## V (110)/monolayer PtTe2 contact
ML-r2SCAN+rVV10 results
unrelaxed work of adhesion: 2.19 J m⁻²

## Sn (101)/monolayer BiOI contact
ML-r2SCAN+rVV10 results
unrelaxed work of adhesion: 0.27 J m⁻²

## Cu3Au (111)/monolayer SnO contact
ML-r2SCAN+rVV10 results
unrelaxed work of adhesion: 1.19 J m⁻²

## monolayer SnSe on W(100)
ML-r2SCAN+rVV10 results
unrelaxed work of adhesion: 4.53 J m⁻²

## TiTe2/monolayer SnSe2 contact
ML-r2SCAN+rVV10 results
unrelaxed work of adhesion: 0.25 J m⁻²

## Rh (100)/monolayer GaTe contact
ML-r2SCAN+rVV10 results
unrelaxed work of adhesion: 1.64 J m⁻²

## NiTe2/monolayer ZrNCl contact
ML-r2SCAN+rVV10 results
unrelaxed work of adhesion: 0.22 J m⁻²

## Pt (111)/monolayer WSe2 contact
ML-r2SCAN+rVV10 results
unrelaxed work of adhesion: 0.94 J m⁻²

## ZrC (100)/monolayer α-In2Se3 (tetrahedral In down) contact
ML-r2SCAN+rVV10 results
unrelaxed work of adhesion: 0.42 J m⁻²

## Mg (10-10)/monolayer MoSSe (S side down) contact
ML-r2SCAN+rVV10 results
unrelaxed work of adhesion: 0.71 J m⁻²

## ZrSiS/monolayer α-In2Se3 (octahedral In down) contact
ML-r2SCAN+rVV10 results
unrelaxed work of adhesion: 0.33 J m⁻²

## TaN (100)/monolayer GaTe contact
ML-r2SCAN+rVV10 results
unrelaxed work of adhesion: 1.34 J m⁻²

## PtTe/monolayer arsenene contact
ML-r2SCAN+rVV10 results
unrelaxed work of adhesion: 0.32 J m⁻²

## Au (110)/monolayer arsenene contact
ML-r2SCAN+rVV10 results
unrelaxed work of adhesion: 1.00 J m⁻²

## 1T-TaS2/monolayer SnS2 contact
ML-r2SCAN+rVV10 results
unrelaxed work of adhesion: 0.23 J m⁻²

## VSe2/monolayer ZrSe2 contact
ML-r2SCAN+rVV10 results
unrelaxed work of adhesion: 0.27 J m⁻²

## HfTe2/monolayer GeS contact
ML-r2SCAN+rVV10 results
unrelaxed work of adhesion: 0.27 J m⁻²

## AuAl2 (111)/monolayer ZrS2 contact
ML-r2SCAN+rVV10 results
unrelaxed work of adhesion: 1.03 J m⁻²

## CuZn (110)/monolayer SnO contact
ML-r2SCAN+rVV10 results
unrelaxed work of adhesion: 0.91 J m⁻²

## VTe2/monolayer antimonene contact
ML-r2SCAN+rVV10 results
unrelaxed work of adhesion: 0.24 J m⁻²

## NbN (100)/monolayer GeS contact
ML-r2SCAN+rVV10 results
unrelaxed work of adhesion: 1.68 J m⁻²

## monolayer Bi2Se3 on PdTe2
ML-r2SCAN+rVV10 results
unrelaxed work of adhesion: 0.30 J m⁻²

## As (01-12)/monolayer ZrS3 contact
ML-r2SCAN+rVV10 results
unrelaxed work of adhesion: 0.35 J m⁻²

## TiN (100)/monolayer PtSe2 contact
ML-r2SCAN+rVV10 results
unrelaxed work of adhesion: 1.02 J m⁻²